Approximate values from a learned model for possibly hypothetical materials:

## Ir2RhS3Tl12 in #12
ML-r²SCAN+rVV10 results
reflectance (550 nm): 46.4 %